Rough figures, taken from calculations and perturbed at random

approximate HSE06 gives a vacancy left by a missing O atom and a vacant Zr site on neighbouring sites in Hf0.5Zr0.5O2 in hafnia's polar orthorhombic form, with Hf and Zr in alternate (001) planes (remark: the host may rearrange around v_O–v_Zr(+1); the host may rearrange around v_O–v_Zr(0)) a thermodynamic +1/0 level above the valence band of 2.36 eV.
approximate HSE06 gives F on the O sublattice as a nearest neighbour of Ti occupying one Al site in α-Al2O3 a transition level above valence band (+2/+1) of 3.94 eV.